According to ML-r2SCAN+rVV10, the (0001) surface of PtZr2Se6 (P-31m) (from the bulk band edges) has an ionization potential (IP) of 5.9 eV. According to ML-r²SCAN, the (110) surface of Bi2TeO6 (Cmce) (from the bulk band edges) has an ionization potential (IP) of 6.8 eV.